# Properties predicted by machine learning for real and hypothetical materials

1. amorphous B2O3-doped TiO2 (7.5 mol% B2O3): ML-r²SCAN+rVV10 (remark: a learned potential made the glass) mass density ρm 3.69 g/cm³